Machine-learning estimates, not calculations

{"compound": "hexagonal germanium oxide", "system": "As–Mn defect pair (As_O–Mnᵢ)", "method": "surrogate DFT-HSE06", "binding energy (positive if they attract) (between neutral defects) [eV]": 2.74}
{"compound": "InGaAs2", "space_group": "P-4m2", "system": "Al migration by the interstitial mechanism, ordered zinc-blende, charge +1", "method": "ML-predicted DFT-r2SCAN", "migration barrier [eV]": 0.97}
{"compound": "cubic boron arsenide", "system": "Mo–Y defect pair (MoB–YB)", "method": "surrogate DFT-HSE06", "remark": "shallow levels aren't counted", "transition level below conduction band (+1/0) [eV]": 0.69}
{"compound": "2H-molybdenum(IV) sulfide", "system": "vacancy–Cr defect pair (V_S–Crᵢ)", "method": "ML-predicted DFT-HSE06", "binding energy (positive if they attract) (v_S(0) + Cr_i(+1) → v_S–Cr_i(+1)) [eV]": 1.87}
{"compound": "alpha-stannous oxide", "system": "Ge–I defect pair (GeSn–IO)", "method": "ML-estimated DFT-HSE06", "binding energy (positive if they attract) (Fermi level at the conduction band's bottom) [eV]": 0.14}
{"compound": "diamond cubic Si", "space_group": "Fd-3m", "system": "interstitial Cu next to interstitial Fe", "method": "ML-DFT-HSE06", "binding energy (positive if they attract) (between neutral defects) [eV]": 0.42}
{"compound": "disilicon dinitride oxide (Si₂N₂O)", "space_group": "Cmc2₁", "system": "C–P defect pair (CO–PN)", "method": "ML-estimated DFT-HSE06", "remark": "shallow levels aren't counted", "transition level above valence band (0/-1) [eV]": 3.37}
{"compound": "cuprite (dicopper oxide)", "system": "Al–Al defect pair (AlCu–AlCu)", "method": "ML-estimated DFT-HSE06", "binding energy (positive if they attract) (Fermi level at the conduction band's bottom) [eV]": 0.02}
{"compound": "bixbyite indium sesquioxide", "space_group": "Ia3̄", "system": "Ga–Ti defect pair (GaO–TiIn)", "method": "ML-predicted DFT-HSE06", "binding energy (positive if they attract) (Fermi level at the conduction band's bottom) [eV]": 1.02}
{"compound": "HZO (HfZrO₄)", "space_group": "Pc", "system": "Fe–Ta defect pair (FeZr–TaHf), ordered alloy", "method": "ML-estimated DFT-HSE06", "binding energy (positive if they attract) (Fe_Zr(-1) + Ta_Hf(+1) → Fe_Zr–Ta_Hf(0)) [eV]": 0.27}
{"compound": "GaN", "space_group": "P63mc", "system": "Mo migration by the vacancy mechanism, wurtzite, on Ga's site, paired with a vacancy of Ga, charge 0", "method": "ML-estimated DFT-r2SCAN", "migration barrier [eV]": 2.86}
{"compound": "quartz (silicon dioxide)", "space_group": "P3₂21", "system": "Ba–C defect pair (BaSi–CO)", "method": "surrogate DFT-HSE06", "remark": "shallow levels aren't counted", "transition level above valence band (+2/+1) [eV]": 2.31}